monolayer α-In2Se3 (octahedral In down) on Mg(10-10) was studied in ML-r2SCAN+rVV10, where its unrelaxed work of separation equals 2.40 J/m².